{"compound": "In0.0625Al0.9375Sb/In0.1875Ga0.8125Sb on InAs(001)", "method": "ML-HSE06 + SOC", "remark": "this method failed a lab check", "hole barrier from the first layer into the second [eV]": -0.5}
{"compound": "K6RbFe4CoS2O16", "space_group": "P2221", "system": "(101) surface", "method": "ML-r2SCAN+U", "surface energy [J/m2]": 0.5}
{"compound": "Ca in Ta at 550 K", "method": "ML-r²SCAN", "free energy of segregation to grain boundaries [eV]": -1.2}
{"compound": "CaIrZn2", "space_group": "Cmcm", "system": "(010) surface", "method": "ML-r²SCAN", "work function [eV]": 2.6}
{"compound": "amorphous Ti78Si11Mg7Sc4 oxide", "method": "ML-HSE", "remark": "a learned potential made the glass", "estimated gap with tail states [eV]": 3.9}
{"compound": "Cr(110)/B-terminated Mo2B(001) (CuAl2 structure) interface", "method": "ML-r2SCAN+rVV10", "remark": "this method failed a lab check", "work of separation [J/m²]": 4.8}
{"compound": "CuAl on ZnS(001)", "method": "ML-r2SCAN with HSE06 band edges", "remark": "this method failed a lab check", "electron barrier [eV]": 1.1}
{"compound": "Ta8Rh", "space_group": "I4/mmm", "method": "ML-r2SCAN, from the Fermi surface", "mean plasma frequency [eV]": 5.2}